compound; space group; functional; predicted band gap E_g [eV]
Cd8Ga8BiP7S8; P1; ML-DFT-HSE06; 1.6
HfCuZnAs2; P3m1; ML-DFT-HSE06; 0.0
RbCaSnBrCl4; Cm; ML-DFT-HSE06; 3.3
K4CaNp3Ru12; Im-3m; ML-DFT-HSE06; 0.0
Bi2CaHfO6; R3; ML-DFT-HSE06; 4.3
Sb2(TeO3)2(TeO4); C2/c; ML-DFT-HSE06; 4.5
Cu2P2O7; P212121; ML-DFT-HSE06; 4.1
KPtPSe4; I4/mcm; ML-DFT-HSE06; 2.1
Ca3AlN; Pm-3m; ML-DFT-HSE06; 0.0
C7H3NO4Zn; Pna21; ML-DFT-HSE06; 4.6
K3La2YSe6; C2/m; ML-DFT-HSE06; 3.0
YNbON2; P1; ML-DFT-HSE06; 2.5
Na2YO2F; P-3m1; ML-evGW0; 7.3
Ce2Mn3Te5Se2O21; P1; ML-DFT-HSE06; 2.2
LiMgTiSbO6; R3; ML-DFT-HSE06; 5.0
BaSr6Cd4Se2S8; P21; ML-DFT-HSE06; 2.0
Ti4Fe2Ni3TeO16; P-1; ML-DFT-HSE06; 2.6
Cs2Rb3CeMo2F14; Fm-3m; ML-DFT-HSE06; 3.4
Sr3MgVZnWO9; P63/m; ML-DFT-HSE06; 1.7
NaZnGeAuF8; C2/c; ML-GW (G0W0 from r2SCAN); 5.2
BaSr7Ge4Sb8; C2; ML-DFT-HSE06; 0.9
P4B7; R3; ML-DFT-HSE06; 1.8
Cr4S3; R-3m; ML-DFT-HSE06; 0.0
Al2(CN2)3; R-3c; ML-DFT-HSE06; 4.1